Approximate values: calculated results with some random noise added.

If you need the site energy w.r.t. the main interface site (substitutional, bulk-like Si) for Ge on (001) Si with Sn substitution for either Ge or Si at the interface (1.69×10¹⁴ per cm²), approximate r2SCAN meta-GGA gives 0.06 eV.
Approximate r2SCAN meta-GGA predicts the migration barrier for 3D diffusion for diffusion of interstitial nickel in bixbyite Sc$_2$O$_3$ (neutral charge state) to be 1.0 eV.
Method: approximate r2SCAN meta-GGA; property: three-dimensional diffusion barrier (upper limit); structure: H migration by the interstitial mechanism in HfSiO4 (I41/amd, zircon-type, charge +1); value: 0.88 eV.
At the approximate r2SCAN meta-GGA level, the migration barrier for 3D diffusion for diffusion of interstitial arsenic in corundum Al$_2$O$_3$ (1- charge state) is 1.5 eV.
Approximate HSE06 hybrid DFT predicts the energy at the top of the highest solute-atom jump for P migration by the vacancy mechanism in BN (P63/mmc, hexagonal, on N's site, paired with a vacancy of N, charge +1) to be about 4.45 eV.
Density functional theory with approximate HSE06 hybrid DFT puts the charge-state transition level (2+/+) under the CBM for a pair made of substitutional gold and substitutional sulfur in c-Si (remark: at or just beyond a band edge in HSE06) at about 1.3 eV.
For monolayer PtSSe stacked on monolayer PtTeS, the approximate r²SCAN+rVV10 with HSE06 band edges conduction-band offset (PtSSe minus PtTeS) is 0.88 eV.
The approximate PBE0 value of the binding energy E$_b$ (isolated defects minus complex) for (Ca$_{\mathrm{Zr}}$–Ca$_{\mathrm{Zr}}$)′′ from Ca$_{\mathrm{Zr}}$′′ + Ca$_{\mathrm{Zr}}^{×}$ for a pair made of a calcium dopant on a zirconium site and a calcium dopant on a zirconium site in m-ZrO$_2$ (remark: the host may rearrange around Ca_Zr–Ca_Zr(-2); the host may rearrange around Ca_Zr(0)) is about 0.81 eV.
Estimated migration barrier for 3D diffusion for diffusion of interstitial vanadium in zinc-blende BAs (1+ charge state, unpaired electrons: 2) (approximate r2SCAN meta-GGA): about 2.37 eV.
If you need the electron injection barrier shift for boron incorporated on the silicon site surrounded by 1 Ti, 1 Ge and 3 Si (plane 1, site 1) in sample 18 of Si$_{0.5}$Ge$_{0.5}$ contacted with amorphous Ti$_{0.50}$(Si,Ge)0.50, approximate HSE06 + spin-orbit coupling gives about 0.2 eV.
